Estimated by a model fitted to DFT

Within ML-HSE06, Cu on Ti's site next to interstitial Fe in rutile TiO2 (P42/mnm) is found to have a stabilization energy of the pair in Cu_Ti(-3) + Fe_i(0) → Cu_Ti–Fe_i(-3) of 0.37 eV.
The C_Sn substitutional defect next to C substituting for Sn in rutile SnO2 was studied in ML-HSE06, where its fixed-charge binding energy for C_Sn(0) + C_Sn(+1) → C_Sn–C_Sn(+1) equals 1.52 eV.
Within ML-estimated HSE06, the nearest-neighbour configuration of interstitial Li and the Nb_Al substitutional defect in α-Al2O3 is found to have a binding energy (positive if they attract) (between neutral defects) of 1.98 eV.
Within ML-predicted HSE06, a complex of Mo at a site normally held by Ga and the Mg_Ga substitutional defect at nearest-neighbour separation in β-Ga2O3 is found to have a stabilization energy of the pair in Mg_Ga(-1) + Mo_Ga(+2) → Mg_Ga–Mo_Ga(+1) of 0.87 eV.